Estimated by a model fitted to DFT

- zinc-blende GaP, vacancy of P next to interstitial Li: ML-HSE06 (remark: shallow levels aren't counted) energy of the 0/-2 transition below the conduction band bottom 0.66 eV
- wurtzite GaN, Sb_Ga-Be_i complex: estimated HSE06 binding energy (positive if they attract) (Fermi level at mid-gap) -1.9 eV
- cubic BN, Mg at a B site next to an extra, interstitial Ni atom: surrogate HSE06 binding energy for E_F pinned at the valence band's top 1.85 eV
- α-Al2O3, C at a site normally held by Al immediately neighbouring In at a site normally held by Al: ML-HSE06 complex binding energy, C_Al(-1) + In_Al(0) → C_Al–In_Al(-1) 0.55 eV
- BeO (P63mc), vanadium migration by the interstitial mechanism, wurtzite, charge +2: ML-HSE06 hybrid DFT migration barrier 1.97 eV
- 4H-SiC, B on Si's site next to Co on Si's site: surrogate HSE06 binding energy (attraction positive) for B_Si(-1) + Co_Si(0) → B_Si–Co_Si(-1) 0.2 eV
- baddeleyite-type HfO2, nearest-neighbour configuration of S occupying one O site and one Y atom in place of a host Hf atom: surrogate HSE06 (remark: shallow levels aren't counted) CBM-referenced depth of ε(-1/-2) 0.02 eV
- m-ZrO2, Ga on Zr's site next to Re on Zr's site: ML-HSE06 (remark: shallow levels aren't counted) -2/-3 ionization level above the VBM 4.96 eV
- cubic BAs (F-43m), Al atom occupying a B site paired with Al in place of one B atom: estimated HSE06 binding energy (positive if they attract) (Fermi level at the valence band's top) -0.14 eV
- zircon (ZrSiO4), Sn on Si's site next to a vacancy of O: ML-HSE06 (remark: shallow levels aren't counted) transition level above valence band (-1/-2) 5.66 eV
- tetragonal SrTiO3 (I4/mcm), Sn on Sr's site next to a vacancy of O: ML-estimated HSE06 (remark: shallow levels aren't counted) ε(+4/+2) − E_V 2.55 eV
- wurtzite ZnO (P63mc), F on O's site next to interstitial N: surrogate HSE06 binding energy (positive if they attract) (F_O(+1) + N_i(0) → F_O–N_i(+1)) 0.23 eV
- InGaZnO4 (P2/m), P_O substitutional defect paired with the Na-on-In substitution at nearest-neighbour distance, an ordered alloy: ML-estimated HSE06 (remark: shallow levels aren't counted) transition level above valence band (+3/+1) 1.65 eV
- diamond cubic Si (Fd-3m), Hf on Si's site next to interstitial Si: ML-predicted HSE06 charge-neutral pair binding energy 0.6 eV
- 2H-WSe2, W on Se's site next to interstitial Ni: ML-predicted HSE06 neutral-state association energy 0.1 eV
- zinc-blende InP (F-43m), nearest-neighbor pair of Hf in place of one In atom and Ga at a P site: estimated HSE06 binding energy of the -1 complex 0.83 eV